Estimates from a network trained on simulations for real and hypothetical materials.

With ML-r2SCAN+rVV10, we obtain for Ca2FeIn (Cm) an E_coh of 3.06 eV/atom.
With ML-r2SCAN meta-GGA, we obtain for hexagonal Au6Zn2Sn (P-62m) an E_coh of 3.04 eV/atom.